Values estimated by a neural network for known or invented materials (not first-principles results).

Rb3InBr4 (I4/mmm); ML-r2SCAN+rVV10; m_h*: 0.50 m₀
TaLa3O7 (Cmcm, orthorhombic), La vacancy migration, ion charge: 3, path: the easiest; ML-r2SCAN on a learned potential's paths; activation energy for migration: 1.88 eV
GaNi5Mn4 (P4/mmm, tetragonal); ML-r²SCAN; predicted energy band gap: 0.00 eV
NiCa2Sb(101) (P21/m, monoclinic); ML-r²SCAN; vacuum work function: 2.77 eV
SnLa2S5 (Pbam, orthorhombic), Fe on the Sn site; ML-DD-RSH-CAM (remark: further charges may be stable); ε(-/0) − E_v: 0.16 eV
ZnCdTeS (C2/c, monoclinic); ML-r2SCAN+rVV10 (remark: without LO-TO splitting); highest optical phonon frequency at Γ: 299 cm⁻¹
YbCoC2 (Amm2), (102) surface; ML-BEEF-vdW, on RPBE's structures; ΔE_ads of H* (DFT, BEEF-vdW): -0.88 eV
(Ac,Tb)O_x-inserted amorphous SiO2/HfO2 (inserted cations: 75% Ac, 25% Tb); ML-r²SCAN (remark: a learned potential made the glass; this method failed a lab check; the HfO2 is largely crystalline); ΔV_T: -0.556 V
Sr2Nb8Se11 (I4/mmm), (001) surface; ML-RPBE; E_ads of CO (RPBE): -0.72 eV
AlxGa1−xSb (x = 0.625)/MgSe1−xTex (x = 0.375) heterojunction, coherently strained to (001)-oriented GaSb; ML-HSE06 with spin–orbit coupling (remark: this method failed a lab check); VBO (Al0.625Ga0.375Sb − MgSe0.625Te0.375): 1.65 eV
amorphous Hf39Si34B23Zr4 oxide; ML-r²SCAN (remark: a learned potential made the glass); static dielectric constant ε_0: 8.7
Bi2Pb2Mg (P-3m1, trigonal); ML-r²SCAN; predicted energy band gap: 0.00 eV
Sn(100) on HfSiO4(100) (zircon structure); ML-r2SCAN+rVV10 with HSE06 band edges; electron barrier height: 2.50 eV
NaSbO3/AgSbO3 heterojunction, coherently strained to (001)-oriented CaZrO3; an ML model of a dielectric-dependent hybrid with spin–orbit coupling (remark: this method failed a lab check); VBO (NaSbO3 − AgSbO3): -1.23 eV
largely disordered Pt3Sr on top of amorphous HfO2, interfacial oxygen 7 nm⁻²; ML-r²SCAN (remark: a learned potential made the glass; this method failed a lab check); effective work function: 5.18 eV
Ti6Sc9Te3O8 (Cmcm, orthorhombic); ML-r²SCAN; G-modulus: 68 GPa